Surrogate-model predictions for known or invented materials

Formula; Theory; Remark; Zero-frequency dielectric constant
amorphous Al0.92Ta0.08O1.58; ML-r2SCAN; a learned potential made the glass; 9.4
amorphous B0.93Si0.07OxNy (N/(N+O) = 0.5); ML-r2SCAN; a learned potential made the glass; 4.63
amorphous Ta0.63Si0.23Ga0.14O2.245; ML-r2SCAN; a learned potential made the glass; 12.1
amorphous Ta65Zr20Hf15 oxide; ML-r2SCAN; a learned potential made the glass; 19.5
amorphous Si0.63Al0.22La0.15OxNy (N/(N+O) = 0.13); ML-r2SCAN; a learned potential made the glass; 8.3
amorphous Ta0.78Si0.13Li0.09O2.255; ML-r2SCAN; a learned potential made the glass; 15.6
amorphous B46N38H7C9 at 2.497 g/cm³; ML-r2SCAN; a learned potential made the glass; 7.7
amorphous Hf0.76Y0.19Zr0.05O1.905; ML-r2SCAN; a learned potential made the glass; 19.5